Machine-learning estimates, not calculations

With ML-r2SCAN+rVV10, we obtain for rhombohedral Sb(0001) grown on rhombohedral TlSbTe2(0001) (remark: this method failed a lab check: work of separation) an interface separation energy of 0.4 J m⁻².
Calculations on C2/c Ta6S(001) on R3m GeTe(11-20) with ML-r2SCAN+rVV10 (remark: this method failed a lab check: work of separation) yield an interface separation energy of 3.1 J m⁻².
Calculations on cubic Pd16S7(110) grown on cubic Ti2C(110) with ML-r2SCAN+rVV10 yield an interface separation energy of 5 J m⁻².
With ML-r2SCAN+rVV10, we obtain for TaN(10-10) [P-6m2] grown on cubic ScPtSb(110) (remark: this method failed a lab check: work of separation) an interface separation energy of 1.4 J m⁻².
Calculations on monoclinic Co2Al9(101) grown on cubic ZnTe(110) with ML-r2SCAN+rVV10 (remark: this method failed a lab check: work of separation) yield an interface separation energy of 1.1 J m⁻².
Calculations on P63/mmc AuSn(0001) on P63/mcm Ti5Si3(0001) with ML-r2SCAN+rVV10 yield an interface separation energy of 3.4 J m⁻².
Calculations on a Sr(001) coating on HfO2(001) (baddeleyite structure) with ML-r2SCAN+rVV10 (remark: this method failed a lab check: a work of adhesion's change between two substrates) yield a work of interfacial separation per unit area of 1.4 J m⁻².
Calculations on hexagonal PtSn(10-11) grown on hexagonal InGaO3(0001) with ML-r2SCAN+rVV10 (remark: this method failed a lab check: work of separation) yield an interface separation energy of 1.2 J m⁻².
Calculations on Pnma Ir2Si(010) on Fm-3m Ir(110) with ML-r2SCAN+rVV10 yield an interface separation energy of 5.1 J m⁻².
Calculations on rhombohedral Sb(0001) grown on rhombohedral RbTmO2(10-14) with ML-r2SCAN+rVV10 (remark: this method failed a lab check: work of separation) yield an interface separation energy of 0.3 J m⁻².
With ML-r2SCAN+rVV10, we obtain for Pm-3m HoHg(110) on C2/c Ba2ZnO3(001) (remark: this method failed a lab check: work of separation) an interface separation energy of 1.7 J m⁻².
With ML-r2SCAN+rVV10, we obtain for hexagonal Cd(10-10) grown on rhombohedral Y2C(10-14) an interface separation energy of 1.8 J m⁻².
Calculations on cubic ThN(111) grown on tetragonal YSi2(103) with ML-r2SCAN+rVV10 yield an interface separation energy of 2.4 J m⁻².
With ML-r2SCAN+rVV10, we obtain for hexagonal WN(0001) grown on B2 YbIn(110) an interface separation energy of 3.3 J m⁻².
With ML-r2SCAN+rVV10, we obtain for rhombohedral NaTmS2(10-14) grown on cubic BaSnO3(110) an interface separation energy of 0.9 J m⁻².
Calculations on tetragonal TiSb2(110) grown on rhombohedral PdCoO2(0001) with ML-r2SCAN+rVV10 yield an interface separation energy of 4.1 J m⁻².
With ML-r2SCAN+rVV10, we obtain for monoclinic Ni3Sn4(001) grown on B1 TbTe(100) an interface separation energy of 1.2 J m⁻².
Calculations on face-centered cubic Ac(100) grown on hexagonal Dy(10-10) with ML-r2SCAN+rVV10 yield an interface separation energy of 1.6 J m⁻².
With ML-r2SCAN+rVV10, we obtain for Pm-3m TlCl(100) on I-4 Cu2ZnSnS4(001) an interface separation energy of 0.5 J m⁻².
With ML-r2SCAN+rVV10, we obtain for rhombohedral CuRhO2(01-12) grown on tetragonal HgCdTe2(100) [zincblende (110)] an interface separation energy of 0.8 J m⁻².
Calculations on cubic CuI(111)B grown on B3 AlSb(111)B with ML-r2SCAN+rVV10 yield an interface separation energy of 0.5 J m⁻².
Calculations on Fm-3m MgSe(100) on Fd-3m Si(111) with ML-r2SCAN+rVV10 yield an interface separation energy of 1.1 J m⁻².
With ML-r2SCAN+rVV10, we obtain for trigonal Li2CeP2(0001) grown on monoclinic As2Te3(001) an interface separation energy of 0.5 J m⁻².
Calculations on NiAl(110) on SrMoO4(001) (scheelite structure) with ML-r2SCAN+rVV10 (remark: this method failed a lab check: a work of adhesion's change between two substrates) yield a work of interfacial separation per unit area of 0.6 J m⁻².
With ML-r2SCAN+rVV10, we obtain for monoclinic TaTe2(20-1) grown on hexagonal MnSb(10-10) an interface separation energy of 0.5 J m⁻².
Calculations on cubic ScB12(100) grown on kesterite-type Cu2ZnSnS4(001) with ML-r2SCAN+rVV10 (remark: this method failed a lab check: work of separation) yield an interface separation energy of 1.8 J m⁻².
Calculations on rhombohedral Y2C(0001) grown on cubic LiZn(111) with ML-r2SCAN+rVV10 yield an interface separation energy of 1.3 J m⁻².
Calculations on Rh(001) on TaN-ended Ta2N(10−11) (ε-Fe2N structure) with ML-r2SCAN+rVV10 (remark: this method has passed no lab check, and failed one on pairs that react) yield a work of interfacial separation per unit area of 4.2 J m⁻².
Calculations on F-43m GaSb(111)A on R-3m Bi2Te2Se(0001) with ML-r2SCAN+rVV10 yield an interface separation energy of 0.4 J m⁻².
With ML-r2SCAN+rVV10, we obtain for Pnma Co2Si(101) on P63/mcm Y5Ge3(0001) an interface separation energy of 3.1 J m⁻².
With ML-r2SCAN+rVV10, we obtain for Fm-3m ThN(100) on Im-3m Mo(110) an interface separation energy of 2.8 J m⁻².
Calculations on cubic Laves phase MgCu2(111) grown on AlB2-type ThNi2(10-11) with ML-r2SCAN+rVV10 yield an interface separation energy of 2.9 J m⁻².